Surrogate-model predictions

When S hopping via vacancies in SiC [F-43m] (3C, on Si's site, paired with a vacancy of Si, charge +2) is calculated with surrogate r2SCAN, the energy barrier for diffusion (excluding formation) is 6.18 eV. When Cl on Ge's site next to interstitial Cu in diamond-cubic Ge [Fd-3m] is calculated with ML-predicted HSE06 (remark: shallow levels aren't counted), the +1/0 level relative to the VBM is 0.4 eV. When I on As's site next to interstitial Be in zinc-blende AlAs [F-43m] is calculated with ML-estimated HSE06, the stabilization energy of the pair in I_As(0) + Be_i(0) → I_As–Be_i(0) is 0.53 eV. We ran surrogate HSE06 on a vacancy on the Ti sublattice with the Ti vacancy as its nearest neighbour in anatase TiO2 and found that its binding energy (positive if they attract) (between neutral defects) is 0.9 eV. When an extra Mn atom between lattice sites next to K at an interstitial site in Si-I is calculated with ML-predicted HSE06 (remark: shallow levels aren't counted), the distance of the +1/0 level below the conduction band is 0.1 eV. We ran ML-HSE06 on the oxygen vacancy paired with an extra, interstitial cobalt atom in bixbyite In2O3 and found that its binding energy (positive if they attract) (v_O(+2) + Co_i(+1) → v_O–Co_i(+3)) is -0.49 eV. When the nearest-neighbour pair of the Te_O substitutional defect and the Si monovacancy in ZrSiO4 [I41/amd] is calculated with estimated HSE06, the energy gain upon Te_O(0) + v_Si(-2) → Te_O–v_Si(-2) is 5.04 eV. We ran ML-predicted HSE06 on the I_S-Ti_W pair in 2H-WS2 [P63/mmc] (remark: shallow levels aren't counted) and found that its E(0/-1) − E_VBM is 0.19 eV. When a complex of the Mg-on-Hf substitution and substitutional Re on the Hf site at nearest-neighbour separation in HfZrO4 [Pc] (an ordered alloy) is calculated with ML-predicted HSE06, the binding energy for all-neutral constituents is 5.11 eV. We ran ML-predicted HSE06 on a complex of substitutional Li on the Ga sublattice and a C_i interstitial in wurtzite GaN (remark: shallow levels aren't counted) and found that its ε(+1/0) referenced to the valence band edge is 0.97 eV. We ran surrogate HSE06 on Ag on Si's site next to interstitial Cu in α-quartz SiO2 [P3221] (remark: shallow levels aren't counted) and found that its thermodynamic -1/-2 level above the valence band is 4.3 eV. When a hafnium atom occupying a gallium site beside iron at a gallium site in monoclinic Ga2O3 is calculated with ML-HSE06, the energy released by the reaction Fe_Ga(-1) + Hf_Ga(+1) → Fe_Ga–Hf_Ga(0) is 0.61 eV.